compound; space group; system; method; migration energy [eV]
Ca2MgWO6; P21/c; Mg migration by the interstitial mechanism, charge: 2, path: the easiest; ML-r2SCAN on a learned potential's paths; 1.0
Fe₂Ta₃; P3̄m1, No. 164; Taᵢ migration, path: the easiest; ML-r2SCAN on a learned potential's paths; 0.6
PdSO₂; R3̄m, No. 166; Oᵢ migration, path: the easiest; ML-r2SCAN+U on a learned potential's paths; 0.8
SmPdAl; Pnma, No. 62; aluminum vacancy hopping, path: the easiest; ML-r2SCAN on a learned potential's paths; 1.4
Ba₁₂CuAg₂Pt₂Au; C2/m, No. 12; Auᵢ migration, path: the easiest; ML-r2SCAN on a learned potential's paths; 0.6
Sr₂CoVO₆; C2/m, No. 12; oxygen vacancy hopping, ion charge: -2, path: the easiest; ML-HSE06 on a learned potential's paths; 0.6
BiTaO4; P2/c; Bi migration by the vacancy mechanism, charge: 3, path: the easiest; ML-r2SCAN on a learned potential's paths; 2.3
In2TiTe4; I-4; Ti migration by the interstitial mechanism, charge: 3, path: the easiest; ML-r2SCAN on a learned potential's paths; 1.0
Pb₂HfTiO₆; I4mm, No. 107; Pbᵢ migration, ion charge: 2, path: the easiest; ML-r2SCAN on a learned potential's paths; 0.0
RbIn₈As₇Te₂; P4̄m2, No. 115; rubidium vacancy hopping, ion charge: 3, path: the easiest; ML-HSE06 on a learned potential's paths; 1.2
CdS; P3221; Cd migration by the vacancy mechanism, charge: 2, path: the easiest; ML-r2SCAN+rVV10 on a learned potential's paths; 0.6
ZnAg₂SnW₂S₈; P1̄, No. 2; Agᵢ migration, ion charge: 1, path: the easiest; ML-HSE06 on a learned potential's paths; 0.3
YTi₂Si₄C; P6₄22, No. 181; silicon vacancy hopping, path: the easiest; ML-r2SCAN on a learned potential's paths; 0.6
BiSbO₃; C2/c, No. 15; Sbᵢ migration, ion charge: 2, path: the easiest; ML-HSE06 on a learned potential's paths; 0.5
Hf₃Zr₉Sn₄C₈; Pmmm, No. 47; Zrᵢ migration, path: the easiest; ML-r2SCAN on a learned potential's paths; 1.5
Al₈P₆Te₃; P3m1, No. 156; Alᵢ migration, ion charge: 3, path: the easiest; ML-HSE06 on a learned potential's paths; 1.0